Neural-network predictions for real and hypothetical materials (not calculations).

ML-r2SCAN+rVV10 run on Ir (001) in contact with fluorite-type PbF2 (110) (remark: this method failed a lab check) finished: work of interfacial separation per unit area = 0.9 J/m^2
ML-r2SCAN+rVV10 run on AgMg (110) in contact with X2 oxyorthosilicate-type Y2SiO5 (001) (remark: this method failed a lab check) finished: work of interfacial separation per unit area = 1.1 J/m^2
ML-r2SCAN+rVV10 run on Al3Sc(111) on CaF2(110) (fluorite structure) (remark: this method failed a lab check) finished: work of interfacial separation per unit area = 0.6 J/m^2
ML-r2SCAN+rVV10 run on Sc (0001) in contact with O-terminated delafossite-type PdCoO2 (0001) (remark: this method failed a lab check) finished: work of interfacial separation per unit area = 5.9 J/m^2